Learned estimates of DFT results for possibly hypothetical materials (not first-principles results):

When crystalline ScTaN2 on amorphous ZrO2 with 2 O/nm² between them is calculated with ML-DFT-r2SCAN (remark: a learned potential made the glass; this method failed a lab check), the EWF is 3.80 eV. When the Pd<sub>3</sub>Sb/amorphous zirconia interface is calculated with ML-DFT-r2SCAN (remark: a learned potential made the glass; this method failed a lab check), the EWF is 4.61 eV. We ran ML-DFT-r2SCAN on the crystalline AlV/amorphous hafnium oxide interface (remark: a learned potential made the glass; this method failed a lab check) and found that its EWF is 3.71 eV. When the Al<sub>3</sub>Re/amorphous zirconia interface is calculated with ML-DFT-r2SCAN (remark: a learned potential made the glass; this method failed a lab check), the EWF is 3.66 eV. When the CoLu/amorphous hafnium oxide interface, with 2 O/nm² at the interface is calculated with ML-DFT-r2SCAN (remark: a learned potential made the glass; this method failed a lab check), the EWF is 3.48 eV. When Pb3Bi on amorphous HfO2 is calculated with ML-DFT-r2SCAN (remark: a learned potential made the glass; this method failed a lab check), the EWF is 4.16 eV. We ran ML-DFT-r2SCAN on YLu on amorphous ZrO2 (remark: a learned potential made the glass; this method failed a lab check) and found that its EWF is 3.60 eV. When largely disordered Be3Tl on amorphous ZrO2 with 7 O/nm² between them is calculated with ML-DFT-r2SCAN (remark: a learned potential made the glass; this method failed a lab check), the EWF is 3.74 eV. When largely disordered ScY on amorphous HfO2 is calculated with ML-DFT-r2SCAN (remark: a learned potential made the glass; this method failed a lab check), the EWF is 3.38 eV. We ran ML-DFT-r2SCAN on the MoNi/amorphous hafnium oxide interface (remark: a learned potential made the glass; this method failed a lab check) and found that its EWF is 4.14 eV. We ran ML-DFT-r2SCAN on the Nb<sub>3</sub>W/amorphous hafnium silicate interface (remark: a learned potential made the glass; this method failed a lab check) and found that its EWF is 4.09 eV. When the Mo<sub>3</sub>Sr/amorphous alumina interface is calculated with ML-DFT-r2SCAN (remark: a learned potential made the glass; this method failed a lab check), the EWF is 3.30 eV. We ran ML-DFT-r2SCAN on the tin/amorphous hafnium silicate interface (remark: a learned potential made the glass; this method failed a lab check) and found that its EWF is 4.39 eV. We ran ML-DFT-r2SCAN on the YIn/amorphous hafnium silicate interface (remark: a learned potential made the glass; this method failed a lab check) and found that its EWF is 3.73 eV. We ran ML-DFT-r2SCAN on the La<sub>3</sub>Al/amorphous hafnium silicate interface, with 7 O/nm² at the interface (remark: a learned potential made the glass; this method failed a lab check) and found that its EWF is 3.63 eV. We ran ML-DFT-r2SCAN on the crystalline Zr<sub>3</sub>PtN<sub>4</sub>/amorphous alumina interface (remark: a learned potential made the glass; this method failed a lab check) and found that its EWF is 4.10 eV.